Estimates for ideal, clean interfaces

Calculations on cubic Nb(111) with a cubic ScSb(100) overlayer with surrogate r²SCAN+rVV10 yield an ideal work of separation (W_sep) of 2.14 J m⁻².
Calculations on Ca(001) on a PdCoO2(01−11) substrate with surrogate r²SCAN+rVV10 (remark: this method has passed no lab check, and failed one on pairs that react) yield a separation work of 3.28 J m⁻².
With surrogate r²SCAN+rVV10, we obtain for rhombohedral Ni3C(10-14) with a cubic NdHg(110) overlayer an ideal work of separation (W_sep) of 3.25 J m⁻².
With surrogate r²SCAN+rVV10, we obtain for cubic ZrIr3(111) with a cubic Co2MnGe(100) overlayer an ideal work of separation (W_sep) of 4.86 J m⁻².
With surrogate r²SCAN+rVV10, we obtain for tetragonal PdHg(101) with a tetragonal Ta3B2(110) overlayer an ideal work of separation (W_sep) of 3.57 J m⁻².
With surrogate r²SCAN+rVV10, we obtain for monoclinic Te2O5(001) with a hexagonal Ta3AlC2(0001) overlayer (remark: this method failed a lab check: work of separation) an ideal work of separation (W_sep) of 3.46 J m⁻².
With surrogate r²SCAN+rVV10, we obtain for W(110) on a NaCl(001) substrate (remark: this method failed a lab check: a work of adhesion's change between two substrates) a separation work of 0.4 J m⁻².
With surrogate r²SCAN+rVV10, we obtain for R-3m Sb(0001) on P-4m2 Ga2AsP(100) [zincblende (110)] (remark: this method failed a lab check: work of separation) an ideal work of separation (W_sep) of 0.42 J m⁻².
Calculations on monoclinic V2O5(001) with an orthorhombic ZrSi2(010) overlayer with surrogate r²SCAN+rVV10 (remark: this method failed a lab check: work of separation) yield an ideal work of separation (W_sep) of 2.84 J m⁻².
With surrogate r²SCAN+rVV10, we obtain for cubic AgI(111)A with a cubic Ta(110) overlayer (remark: this method failed a lab check: work of separation) an ideal work of separation (W_sep) of 1.62 J m⁻².
Calculations on cubic LiAlGe(110) with a tetragonal Bi2O2Se(103) overlayer with surrogate r²SCAN+rVV10 yield an ideal work of separation (W_sep) of 1.45 J m⁻².
With surrogate r²SCAN+rVV10, we obtain for P42/mnm Ti2N(110) on Fm-3m VN(100) an ideal work of separation (W_sep) of 3.97 J m⁻².